Calculated results with some random noise added

Crystal  Case  Functional  Association energy for Mg_Hf(-2) + W_Hf(+1) → Mg_Hf–W_Hf(-1) [eV]
monoclinic HfO2  Mg on Hf's site next to W on Hf's site  approximate HSE06  0.41